Machine-learning estimates, not calculations

1. orthorhombic BaMgF4(010) deposited on rhombohedral Ba3Nb2O8(01-12): estimated r²SCAN+rVV10 interface separation energy 0.94 J/m²
2. Fm-3m Pb(111) on P63/mmc Ti2AlC(0001): estimated r²SCAN+rVV10 interface separation energy 2.68 J/m²
3. Fm-3m Co2MnGa(100) on Fm-3m Al(110): estimated r²SCAN+rVV10 interface separation energy 4 J/m²
4. tetragonal FePt(001) deposited on rock-salt KH(110): estimated r²SCAN+rVV10 (remark: this method failed a lab check: work of separation) interface separation energy 1.2 J/m²
5. antifluorite Na2Te(110) deposited on orthorhombic Sr2SnS4(100): estimated r²SCAN+rVV10 interface separation energy 0.41 J/m²
6. C15 LuIr2(111) deposited on rhombohedral NdAlO3(0001): estimated r²SCAN+rVV10 (remark: this method failed a lab check: work of separation) interface separation energy 2.04 J/m²
7. hexagonal TaB2(10-11) deposited on hexagonal Pt2B(10-10): estimated r²SCAN+rVV10 interface separation energy 3.11 J/m²
8. tetragonal AlGaAs2(100) [zincblende (110)] deposited on tetragonal Bi2O2Se(112): estimated r²SCAN+rVV10 interface separation energy 1.03 J/m²
9. α-W(100) deposited on cubic BeS(100): estimated r²SCAN+rVV10 (remark: this method failed a lab check: work of separation) interface separation energy 2.77 J/m²
10. fluorite-type DyH2(111) deposited on η′-Cu6Sn5(100): estimated r²SCAN+rVV10 interface separation energy 1.56 J/m²
11. fluorite-type PtIn2(110) deposited on cubic MgSe(100): estimated r²SCAN+rVV10 (remark: this method failed a lab check: work of separation) interface separation energy 0.56 J/m²
12. orthorhombic YGe(111) deposited on chalcopyrite CuAlTe2(103): estimated r²SCAN+rVV10 (remark: this method failed a lab check: work of separation) interface separation energy 1.32 J/m²
13. Fm-3m Ag(100) on Fm-3m ZrC(100): estimated r²SCAN+rVV10 interface separation energy 1.68 J/m²
14. rhombohedral NaRhO2(0001) deposited on SnSe(100) [Pnma]: estimated r²SCAN+rVV10 interface separation energy 0.65 J/m²
15. Immm LiC(112) on P21/c As2Se3(010): estimated r²SCAN+rVV10 interface separation energy 0.3 J/m²
16. Pmmn Ag3Sn(100) on Im-3m Mo(110): estimated r²SCAN+rVV10 interface separation energy 3.19 J/m²
17. C2/m Ni3Sn4(20-1) on Immm K2PtS2(011): estimated r²SCAN+rVV10 (remark: this method failed a lab check: work of separation) interface separation energy 0.66 J/m²
18. cubic La(100) deposited on cubic BaTe(100): estimated r²SCAN+rVV10 (remark: this method failed a lab check: work of separation) interface separation energy 0.8 J/m²
19. TaN(10-10) [P-62m] deposited on hexagonal InN(10-10): estimated r²SCAN+rVV10 (remark: this method failed a lab check: work of separation) interface separation energy 2.89 J/m²
20. L21 Co2FeSi(110) deposited on orthorhombic Sb2S3(101): estimated r²SCAN+rVV10 (remark: this method failed a lab check: work of separation) interface separation energy 1.72 J/m²
21. trigonal TiTe2(0001) deposited on cubic BaF2(111): estimated r²SCAN+rVV10 (remark: this method failed a lab check: work of separation) interface separation energy 0.22 J/m²
22. CsCl-type TmTl(110) deposited on ilmenite-type CaSnO3(01-12): estimated r²SCAN+rVV10 (remark: this method failed a lab check: work of separation) interface separation energy 2.28 J/m²
23. tetragonal PbTiO3(100) deposited on trigonal SrZn2P2(0001): estimated r²SCAN+rVV10 interface separation energy 0.91 J/m²
24. fcc Au(100) deposited on fcc Pd(110): estimated r²SCAN+rVV10 interface separation energy 2.99 J/m²
25. L12 HfIr3(110) deposited on orthorhombic Pd2B(101): estimated r²SCAN+rVV10 interface separation energy 4.64 J/m²
26. cubic SrN2O6(110) deposited on rhombohedral RbNdO2(10-14): estimated r²SCAN+rVV10 interface separation energy 0.69 J/m²
27. tetragonal AgGaS2(103) deposited on spinel Mg2GeO4(111): estimated r²SCAN+rVV10 interface separation energy 1.59 J/m²
28. cubic Pd13Te3(100) deposited on cubic V3Si(100): estimated r²SCAN+rVV10 interface separation energy 4.47 J/m²
29. Pnma ZrGe(010) on P-3m1 Mg3Sb2(10-11): estimated r²SCAN+rVV10 (remark: this method failed a lab check: work of separation) interface separation energy 1.5 J/m²
30. Pm-3m PrB6(111) on P63/mmc Pt2B(10-10): estimated r²SCAN+rVV10 interface separation energy 2.53 J/m²
31. P63/mmc Mg(0001) on I4/mmm TiAl3(112): estimated r²SCAN+rVV10 interface separation energy 1.81 J/m²
32. I-42d ZnGeP2(100) on Pna21 ZnGeN2(010): estimated r²SCAN+rVV10 interface separation energy 1.95 J/m²